# Output of a DFT surrogate for real and hypothetical materials (not first-principles results)

Sb (0001)/LaAlO3 (10−14) (rhombohedral perovskite type) stack; ML-r2SCAN+rVV10 with HSE06 band edges; n-type Schottky barrier 2.03 eV
K (110)/Hf-ended SrHfO3 (010) (orthorhombic perovskite type) stack; ML-r2SCAN+rVV10 with HSE06 band edges; n-type Schottky barrier 0.78 eV
TiAl(101) on PbWO4(101) (scheelite structure); ML-r2SCAN+rVV10 with HSE06 band edges; n-type Schottky barrier 1.24 eV
Cu(001) on Ga2O3(0001) (corundum structure); ML-r2SCAN+rVV10 with HSE06 band edges; n-type Schottky barrier 1.61 eV
Pt (001)/MgTiO3 (10−14) (ilmenite type) stack; ML-r2SCAN+rVV10 with HSE06 band edges; n-type Schottky barrier 1.87 eV
Os (0001)/ZrO2 (111) (baddeleyite structure) stack; ML-r2SCAN+rVV10 with HSE06 band edges; n-type Schottky barrier 1.75 eV
CuPd (110)/MgO (110) (rock salt type) stack; ML-r2SCAN+rVV10 with HSE06 band edges; n-type Schottky barrier 3.47 eV
Pt(111) on Al2SiO5(101) (andalusite structure); ML-r2SCAN+rVV10 with HSE06 band edges; n-type Schottky barrier 3.68 eV
Na (110)/Li3PO4 (010) (lithiophosphate type) stack; ML-r2SCAN+rVV10 with HSE06 band edges; n-type Schottky barrier 2.73 eV
La (001)/Al2O3 (01−12) (corundum structure) stack; ML-r2SCAN+rVV10 with HSE06 band edges; n-type Schottky barrier 3.02 eV
CuAu (101)/La2O3 (0001) (A-type sesquioxide type) stack; ML-r2SCAN+rVV10 with HSE06 band edges; n-type Schottky barrier 2.65 eV
Cu (111)/KBr (110) (rock salt type) stack; ML-r2SCAN+rVV10 with HSE06 band edges; n-type Schottky barrier 2.30 eV
Ta (110)/ZnWO4 (010) (wolframite type) stack; ML-r2SCAN+rVV10 with HSE06 band edges; n-type Schottky barrier 0.39 eV
Co (0001)/ThO2 (110) (fluorite type) stack; ML-r2SCAN+rVV10 with HSE06 band edges; n-type Schottky barrier 2.95 eV
NiAl (110)/Y2Si2O7 (110) (thortveitite type) stack; ML-r2SCAN+rVV10 with HSE06 band edges; n-type Schottky barrier 2.29 eV
K(110) on SrSnO3(001) (orthorhombic perovskite structure); ML-r2SCAN+rVV10 with HSE06 band edges; n-type Schottky barrier -0.19 eV
In (101)/PbWO4 (001) (scheelite type) stack; ML-r2SCAN+rVV10 with HSE06 band edges; n-type Schottky barrier 0.95 eV
Pt3Sn (111)/Si3N4 (10−10) (α-silicon nitride structure) stack; ML-r2SCAN+rVV10 with HSE06 band edges; n-type Schottky barrier 4.52 eV
Hf (0001)/WO3 (001) (monoclinic tungsten trioxide type) stack; ML-r2SCAN+rVV10 with HSE06 band edges; n-type Schottky barrier 0.01 eV
Ni (001)/ZnTiO3 (0001) (ilmenite type) stack; ML-r2SCAN+rVV10 with HSE06 band edges; n-type Schottky barrier 1.80 eV
Pt (001)/La2O3 (0001) (A-type sesquioxide type) stack; ML-r2SCAN+rVV10 with HSE06 band edges; n-type Schottky barrier 3.01 eV
Bi (0001)/KCl (110) (rock salt type) stack; ML-r2SCAN+rVV10 with HSE06 band edges; n-type Schottky barrier 3.19 eV
Ir (111)/MoO3 (100) (molybdite type) stack; ML-r2SCAN+rVV10 with HSE06 band edges; n-type Schottky barrier 0.37 eV
W(110) on ZrO2(100) (polar orthorhombic hafnia structure); ML-r2SCAN+rVV10 with HSE06 band edges; n-type Schottky barrier 1.47 eV
Au(001) on KCl(110) (rock salt structure); ML-r2SCAN+rVV10 with HSE06 band edges; n-type Schottky barrier 3.36 eV
Os(0001) on ZrO2-ended BaZrO3(001) (cubic perovskite structure); ML-r2SCAN+rVV10 with HSE06 band edges; n-type Schottky barrier 1.96 eV
In (101)/Pb-ended PbTiO3 (100) (tetragonal perovskite type) stack; ML-r2SCAN+rVV10 with HSE06 band edges; n-type Schottky barrier 1.08 eV
Pt (001)/SnO (001) (litharge type) stack; ML-r2SCAN+rVV10 with HSE06 band edges; n-type Schottky barrier 0.04 eV
Ni (111)/La-ended La2SiO5 (010) (X1 oxyorthosilicate type) stack; ML-r2SCAN+rVV10 with HSE06 band edges; n-type Schottky barrier 2.52 eV
CuZn (110)/SnO2 (101) (rutile type) stack; ML-r2SCAN+rVV10 with HSE06 band edges; n-type Schottky barrier -0.08 eV
Na(110) on YAlO3(010) (orthorhombic perovskite structure); ML-r2SCAN+rVV10 with HSE06 band edges; n-type Schottky barrier 3.02 eV
Ni(111) on Ta2O5(110) (B-type pentoxide structure); ML-r2SCAN+rVV10 with HSE06 band edges; n-type Schottky barrier 1.87 eV